Machine-learning estimates, not calculations

When a C_Si-Nb_Si pair in α-quartz SiO2 is calculated with ML-predicted HSE06, the binding energy of the complex (neutral pair from neutral constituents, isolated defects minus complex) is 0.98 eV. When a B_Hf-Ti_Hf pair in monoclinic HfO2 (No. 14) is calculated with ML-HSE06 (remark: shallow levels aren't counted), the acceptor ionization energy (0/-) is 0.99 eV. We ran surrogate HSE06 on a Ta_C-Va_C pair in 3C-SiC and found that its binding energy of the complex (neutral pair from neutral constituents, isolated defects minus complex) is 2.18 eV. We ran ML-r²SCAN on He interstitial migration in corundum Al2O3 (No. 167) (doubly positive) and found that its migration barrier is 2.9 eV.